A fitted model's guesses for possibly hypothetical materials.

Within ML-DFT (r2SCAN), rhombohedral Cu3C [R-3m] is found to have a bulk over shear modulus of 2.8.

TiN(100) on a V2GaC(0001) substrate, fit 2 was studied in ML-r2SCAN+rVV10, where its contact potential equals -2.0 eV.